Please note that all values here are machine-learned estimates of the indicated method's results, not actual calculations or measurements. Some random noise has been added.

Density functional theory with surrogate HSE06 puts the defect-pair binding energy (all species neutral, positive for attraction) for a pair of adjacent defects in ZrO2 comprising Ni at a site normally held by Zr and a single Cl interstitial at about 1.8 eV.
For one Mn atom in place of a host Hf atom paired with a single Si vacancy at nearest-neighbour distance in HfSiO4 (remark: all defects neutral), the surrogate HSE06 defect-defect binding energy is 2.25 eV.
In the surrogate HSE06 description of the nearest-neighbour configuration of the Co interstitial and the Ga_Al substitutional defect in Al2O3 (C2/m), the pairing energy (isolated neutral defects minus neutral pair, positive if bound) is about 1.3 eV.
Surrogate HSE06 | an extra Pd atom between lattice sites and C on the Sb sublattice side by side in zinc-blende GaSb | pair binding strength (energy by which the neutral pair lies below its separate neutral constituents) | about 0.7 eV
The neutral-state binding energy for Sb occupying one Ge site as a nearest neighbour of the Ni_Ge substitutional defect in rutile GeO2, according to surrogate HSE06, is about 3.2 eV.
When an extra Ru atom on the monolayer paired with Sc substituting for Mo at nearest-neighbour distance in monolayer MoSe2 is treated with surrogate HSE06, the binding energy (neutral pair relative to its separate neutral parts, positive if bound) is 1.5 eV.
We consider TiO2 (P42/mnm) containing a single Mn atom replacing Ti and N on the O sublattice as nearest neighbours (remark: all defects neutral), for which the surrogate HSE06 pairwise binding energy is 1.6 eV.
System: the first-neighbour pair formed by one vanadium atom in place of a host In atom and the Sc_i defect in InGaAs2 (remark: all defects neutral); functional: surrogate HSE06; pairwise binding energy: 1.2 eV.
At the surrogate HSE06 level, the binding energy (separated minus paired, all defects neutral) for the nearest-neighbour configuration of a single Au atom replacing Zn and the N-on-O substitution in wurtzite ZnO is 1.0 eV.
The surrogate HSE06 number for the binding energy of the nearest-neighbour configuration of a single Se atom replacing As and S on the As sublattice in AlAs (F-43m) (remark: all defects neutral) is 0.5 eV.
